AgPS2 (space group I-42d), Ag vacancy / ML-HSE06 (remark: further charges may be stable) / (0/-) CTL above the VBM: 0.13 eV
ML SnSe2 contacted by Pd(111) / ML-r²SCAN+rVV10 with HSE06 band edges (remark: this method failed a lab check) / electron Schottky barrier: 0.15 eV
orthorhombic Bi3O7Sb (space group Pnma), temperature: 300 / ML-r2SCAN / mean κ_lat at 300 K with no phonon–isotope scattering (r2SCAN phonon BTE): 1.49 W m-1 K-1
Y4PNS2 (space group P2/m), (001) surface / ML-r2SCAN / ΔE_ads(OH) at the r²SCAN level: -2.58 eV
monoclinic Mo2O8Zr (space group C2/m), Ca dopant on an O site / ML-r²SCAN+rVV10 with HSE06 band edges (remark: further charges may be stable) / (+/0) CTL above the VBM: 3.78 eV
triclinic MnO6Sb2Y (space group P1) / ML-r²SCAN+U / formation enthalpy: -2.20 eV per atom
CZr5N4 (space group R-3m) / ML-r2SCAN / intraband plasma frequency: 6.96 eV
melt-quenched amorphous Si0.81Ba0.19O0.463N0.898 / ML-r²SCAN+rVV10 (remark: a learned potential made the glass) / formation energy per atom: -1.76 eV per atom